Predictions of a model fitted to DFT for real and hypothetical materials:

ML-r²SCAN+rVV10 with HSE06 band edges run on CaF₂(111) (Fm-3m)/CaHCl(001) (P4/nmm) junction finished: barrier height for holes going from CaF₂ to CaHCl = -2.92 eV
ML-r²SCAN+rVV10 with HSE06 band edges run on P-3m1 SrZn2As2(10-11) on R-3c CaCO3(21-34) finished: barrier height for holes going from SrZn₂As₂ to CaCO₃ = 4.10 eV
ML-r²SCAN+rVV10 with HSE06 band edges run on GeO₂(10-11) (P3₁21)/CuGaSe₂(110) (I-42d) junction finished: barrier height for holes going from GeO₂ to CuGaSe₂ = -3.31 eV
ML-r²SCAN+rVV10 with HSE06 band edges run on AlAs(110) (F-43m)/ScAlN₂(010) (Pmc2₁) [wurtzite (10-10)] junction finished: barrier height for holes going from AlAs to ScAlN₂ = 1.53 eV
ML-r²SCAN+rVV10 with HSE06 band edges run on La₂O₃(0001) (P-3m1)/CaZn₂V₂(0001) (P-3m1) junction finished: barrier height for holes going from La₂O₃ to CaZn₂V₂ = -3.25 eV
ML-r²SCAN+rVV10 with HSE06 band edges run on Fm-3m SrF2(110) on P212121 KAs(010) finished: barrier height for holes going from SrF₂ to KAs = -6.53 eV
ML-r²SCAN+rVV10 with HSE06 band edges run on YF₃(101) (Pnma)/OsSb₂(110) (Pnnm) junction finished: barrier height for holes going from YF₃ to OsSb₂ = -5.88 eV
ML-r²SCAN+rVV10 with HSE06 band edges run on BaS(100) (Fm-3m)/CuInTe₂(110) (I-42d) junction, lattice match 2 finished: barrier height for holes going from BaS to CuInTe₂ = -1.53 eV